Estimated by a model fitted to DFT

The Sn(Al)–N(i) center in aluminum arsenide was studied in estimated DFT-HSE06 (remark: shallow levels aren't counted), where its transition level above valence band (+1/0) equals 0.39 eV.

Nb on Ga's site next to Si on Ga's site in wurtzite GaN in P63mc was studied in ML-predicted DFT-HSE06, where its binding energy (positive if they attract) (between neutral defects) equals 0.13 eV.

Within ML-DFT-HSE06, the B(Mo)–Mg(Mo) center in 2H-molybdenum disulfide in P63/mmc (remark: shallow levels aren't counted) is found to have a transition level above valence band (-2/-3) of 1.12 eV.

The Al(O)–Be(Al) center in α-alumina in R-3c was studied in surrogate DFT-HSE06, where its binding energy (positive if they attract) (Al_O(+1) + Be_Al(-1) → Al_O–Be_Al(0)) equals 1.73 eV.

The Mg(Ti)–Ni(Ti) center in antiferrodistortive strontium titanate was studied in ML-DFT-HSE06 (remark: shallow levels aren't counted), where its transition level above valence band (-3/-4) equals 1.26 eV.

The Li(i)–Na(i) center in low quartz (silica) was studied in estimated DFT-HSE06 (remark: shallow levels aren't counted), where its transition level above valence band (+2/0) equals 5.12 eV.

The Zn(Si)–N(i) center in 4H-silicon carbide in P63mc was studied in ML-estimated DFT-HSE06 (remark: shallow levels aren't counted), where its transition level above valence band (+1/0) equals 0.33 eV.

Within ML-DFT-HSE06, the C(Ge)–Li(Ge) center in rutile germanium dioxide (remark: shallow levels aren't counted) is found to have a transition level above valence band (+1/0) of 0.63 eV.

The Si(N)–Vac(Al) center in aluminum nitride was studied in estimated DFT-HSE06, where its binding energy (positive if they attract) (Fermi level at the valence band's top) equals 7.53 eV.

The B(C)–Co(i) center in cubic diamond (carbon) was studied in surrogate DFT-HSE06, where its binding energy (positive if they attract) (B_C(-1) + Co_i(0) → B_C–Co_i(-1)) equals 0.29 eV.

Within ML-DFT-HSE06, the Vac(Sc)–Cr(i) center in cubic scandium oxide in Ia-3 is found to have a binding energy (positive if they attract) (v_Sc(-2) + Cr_i(+3) → v_Sc–Cr_i(+1)) of 4.31 eV.

Ca migration by the interstitial mechanism in Y3Al5O12 in Ia-3d (garnet, charge +2) was studied in ML-estimated DFT-HSE06, where its migration barrier equals 0.83 eV.